Crystal & Symmetry & Functional & Universal anisotropy index (5G_V/G$_{R}$ + K$_{V}$/K$_{R}$ − 6) \\
\hline
ZnS3 & P21212 & ML-r²SCAN+rVV10 & 0.88 \\
LiCo$_{3}$In$_{2}$ & P$\bar{3}$m1, #164 & ML-DFT-r2SCAN & 2.41 \\
Fe$_{5}$S$_{2}$ & I4/mmm, #139 & ML-r²SCAN+rVV10 & 3.3 \\
Ti2GeSi & P21/m & ML-DFT-r2SCAN & 0.53 \\